Output of a DFT surrogate for real and hypothetical materials (not calculations):

formula, space group, method, estimated band gap [eV]
NbNaRb2O4, "P-1, No. 2", ML-TASK, 6.1
La3AlGe2, Pnma, ML-r2SCAN meta-GGA, 0.0